Rough figures, taken from calculations and perturbed at random

With approximate HSE06, we obtain for interstitial Sb in the +1 charge state in zinc-blende ZnTe a migration energy (in all three dimensions) of 0.67 eV.
With approximate r2SCAN, we obtain for Co_i carrying total charge 0 in HfO2 (monoclinic, unpaired electrons: 1) a migration barrier (within the (1 0 0) plane) of 2.37 eV.